Pb3V2O8 (space group Pmm2) was studied in ML-r²SCANh (remark: without LO-TO splitting), where its highest phonon wavenumber at q = 0 (without LO–TO splitting) equals 907 cm-1.
Within ML-HSE06, the As_Se defect in Ba2SrSe3F18 (space group R-3m) (remark: further charges may be stable) is found to have a (0/−1) level relative to the valence band maximum of 2.5 eV.
Within ML-r²SCAN+rVV10 with HSE06 band edges, ML h-BN in contact with Mg(10-10) (remark: this method failed a lab check) is found to have a ΦBn of 2.2 eV.
Within ML-r²SCAN+rVV10 with HSE06 band edges, an Ag2BaS2(0001)/hexagonal ZnS(11-20) heterostructure, lattice match 2 is found to have a valence-band offset (Ag2BaS2 minus ZnS) of 0.7 eV.
The Cu_Na defect in NaB3 (space group P4/mbm) was studied in an ML model of the study of a defect (r²SCAN, against HSE06's band edges) (remark: further charges may be stable), where its defect formation energy for a midgap Fermi level, minimized over the allowed atomic chemical potentials equals 1.5 eV.
bilayer InTeBr was studied in ML-r²SCAN+rVV10 (remark: this method failed a lab check), where its interfacial work of separation equals 0.20 J/m^2.
Within ML-PBEsol, the (111) surface of Tb2O3 (space group Ia-3) (remark: 4f levels left out) is found to have an ionisation energy of 5.5 eV.
Within ML-r²SCAN+rVV10, quasi-harmonic to first order, CsLi2SbS4 (space group P-1) is found to have a r²SCAN orientation-averaged coefficient of linear thermal expansion at 300 K of 27 10⁻⁶/K.
Within ML-HSE06, tin niobate (space group R3m) is found to have an electronic dielectric constant of 5.2.
Within ML-r²SCAN+U, Cd3Fe9Sb10Br8O25 (space group P-1) (for T = 300 K) is found to have an isotope-pure lattice thermal conductivity (LTC) of 1.2 W m⁻¹ K⁻¹.
InGaP2(110) with a SrGe overlayer was studied in ML-r²SCAN, where its interface energy per unit area equals -0.3 J/m^2.
Within ML-RPBE, MoSi2-type TaNi2(301) surface is found to have an Ead of H using RPBE of -0.6 eV.